Learned estimates of DFT results for possibly hypothetical materials (not first-principles results)

## KGe2(SbO4)3 (space group R-3c)
ML-r2SCAN results
formation energy: -1.66 eV/atom